Surrogate-model predictions for known or invented materials:

Calculations on amorphous Ba33W28Ga21Zn18 oxide with ML-r2SCAN+rVV10 (remark: a learned potential made the glass) yield an elastic modulus of 45.7 GPa.

Calculations on amorphous Al80Ti20 oxide with ML-r2SCAN+rVV10 (remark: a learned potential made the glass) yield an elastic modulus of 156 GPa.

With ML-r2SCAN+rVV10, we obtain for a-Si-Ti-La-O (cation ratio Si:Ti:La = 50:41:9) (remark: a learned potential made the glass) an elastic modulus of 76 GPa.

Calculations on a-Hf-Zr-Nb-Al-O (cation ratio Hf:Zr:Nb:Al = 38:28:20:14) with ML-r2SCAN+rVV10 (remark: a learned potential made the glass) yield an elastic modulus of 131 GPa.

Calculations on amorphous Co66Si34 oxide with ML-r2SCAN+rVV10 (remark: a learned potential made the glass) yield an elastic modulus of 77 GPa.

With ML-r2SCAN+rVV10, we obtain for a-Si₃Sb₇ (remark: a learned potential made the glass) an elastic modulus of 39.7 GPa.

Calculations on amorphous W50As17Se30Te3 with ML-r2SCAN+rVV10 (remark: a learned potential made the glass) yield an elastic modulus of 78 GPa.

With ML-r2SCAN+rVV10, we obtain for amorphous silicon-antimony-selenium (32 at.% Si, 22 at.% Sb and 46 at.% Se) (remark: a learned potential made the glass) an elastic modulus of 23.3 GPa.

With ML-r2SCAN+rVV10, we obtain for a-B-Ca-O (cation ratio B:Ca = 73:27) (remark: a learned potential made the glass) an elastic modulus of 58 GPa.

With ML-r2SCAN+rVV10, we obtain for a-Nb-Hf-O (cation ratio Nb:Hf = 56:44) (remark: a learned potential made the glass) an elastic modulus of 96 GPa.

With ML-r2SCAN+rVV10, we obtain for amorphous Hf49Al43Ta8 oxide (remark: a learned potential made the glass) an elastic modulus of 151 GPa.

Calculations on amorphous Ti81Y19 oxide with ML-r2SCAN+rVV10 (remark: a learned potential made the glass) yield an elastic modulus of 124 GPa.

Calculations on amorphous Si46La21P19N14 oxide with ML-r2SCAN+rVV10 (remark: a learned potential made the glass) yield an elastic modulus of 63 GPa.

With ML-r2SCAN+rVV10, we obtain for amorphous Nb36Hf33La31 oxide (remark: a learned potential made the glass) an elastic modulus of 95 GPa.

With ML-DFT-r2SCAN, we obtain for cobalt-chromium-boron metallic glass (78 at.% Co, 7 at.% Cr and 15 at.% B) (remark: a learned potential made the glass; the modulus is about 15% above a fully relaxed glass's) an elastic modulus of 168 GPa.

With ML-r2SCAN+rVV10, we obtain for amorphous Nb63Cu19Hf18 oxide (remark: a learned potential made the glass) an elastic modulus of 81 GPa.

Calculations on a-(B₀.₆₅Y₀.₃₅)₂O₃ with ML-r2SCAN+rVV10 (remark: a learned potential made the glass) yield an elastic modulus of 80 GPa.

Calculations on amorphous gallium-tellurium-selenium (16 at.% Ga, 70 at.% Te and 14 at.% Se) with ML-r2SCAN+rVV10 (remark: a learned potential made the glass) yield an elastic modulus of 21.3 GPa.

With ML-r2SCAN+rVV10, we obtain for a-Al-B-Zr-O (cation ratio Al:B:Zr = 49:47:4) (remark: a learned potential made the glass) an elastic modulus of 93 GPa.

Calculations on amorphous tantalum-nitrogen (56 at.% Ta and 44 at.% N) with ML-DFT-r2SCAN (remark: a learned potential made the glass; the modulus is about 15% above a fully relaxed glass's) yield an elastic modulus of 235 GPa.

With ML-DFT-r2SCAN, we obtain for amorphous cobalt-tungsten-boron (39 at.% Co, 7 at.% W and 54 at.% B) (remark: a learned potential made the glass; the modulus is about 15% above a fully relaxed glass's) an elastic modulus of 239 GPa.

With ML-r2SCAN+rVV10, we obtain for a-Si-B-Y-O (cation ratio Si:B:Y = 42:41:17) (remark: a learned potential made the glass) an elastic modulus of 58 GPa.

With ML-r2SCAN+rVV10, we obtain for amorphous Ge16As13Se71 (remark: a learned potential made the glass) an elastic modulus of 13.3 GPa.

Calculations on amorphous Nb52Hf32Ta16 oxide with ML-r2SCAN+rVV10 (remark: a learned potential made the glass) yield an elastic modulus of 89 GPa.